Estimated by a model fitted to DFT

ML-predicted r²SCAN+rVV10 predicts that the tetragonal CuGaSe₂(103)/cubic Ge(110) interface has a work of separation of 1.36 J/m². ML-predicted r²SCAN+rVV10 predicts that Pm-3m Ni3Ge(100) on P-6m2 WN(10-10) has a work of separation of 3.46 J/m².